Surrogate-model predictions for real and hypothetical materials (not first-principles results):

Within ML-r2SCAN+rVV10, ZrCs₂Te₃ (Cmcm) is found to have a predicted electronic band gap of 0.9 eV.

Within ML-DFT-r2SCAN, WZnO₃ (Pbca) is found to have an ε_s of 23.